formula; functional; conduction band offset ΔE_c (positive if lower in the substrate) [eV]
TiO2(101) [I4_1/amd] on a Mg3NF3(100) [Pm-3m] substrate; ML-r2SCAN+rVV10 with HSE06 band edges; -3.24